| Crystal | Space group | Case | Functional | Result |
|---|---|---|---|---|
| H1 Rh6 Sr2 | Fm$\bar{3}$m, #225 | (211) surface plane | ML-r2SCAN | work function 3.38 eV |
| Zr | P6$_{3}$/mmc, #194 | Mo at infinite dilution | ML-r2SCAN | heat of solution from its element 1.24 eV |